Machine-learning estimates, not calculations

When I4/mcm CuAl2(101) on P-3m1 CaI2(0001) is calculated with ML-predicted r2SCAN+rVV10 (remark: this method failed a lab check: work of separation), the interfacial work of separation is 0.2 J/m^2.
We ran ML-predicted r2SCAN+rVV10 on Pd3Te2(110) [Cmcm] deposited on TiAl(110) [P4/mmm] and found that its interfacial work of separation is 3.1 J/m^2.
When P-6m2 NbN(10-10) on R-3 Te4O9(0001) is calculated with ML-predicted r2SCAN+rVV10 (remark: this method failed a lab check: work of separation), the interfacial work of separation is 0.4 J/m^2.
We ran ML-predicted r2SCAN+rVV10 on Ir2P(110) [Fm-3m] deposited on Rb2O(110) [Fm-3m] (remark: this method failed a lab check: work of separation) and found that its interfacial work of separation is 1.2 J/m^2.
When BaTiF6(01-12) [R-3m] deposited on BaAgP(10-12) [P63/mmc] is calculated with ML-predicted r2SCAN+rVV10, the interfacial work of separation is 0.7 J/m^2.
When Mo5Si3(100) [I4/mcm] deposited on NdSe(100) [Fm-3m] is calculated with ML-predicted r2SCAN+rVV10, the interfacial work of separation is 2.3 J/m^2.
We ran ML-predicted r2SCAN+rVV10 on NdTe(100) [Fm-3m] deposited on SiO2(110) [I-42d] (remark: this method failed a lab check: work of separation) and found that its interfacial work of separation is 1.6 J/m^2.
When MoSi2(101) [I4/mmm] deposited on InVO4(010) [Cmcm] is calculated with ML-predicted r2SCAN+rVV10 (remark: this method failed a lab check: work of separation), the interfacial work of separation is 1.7 J/m^2.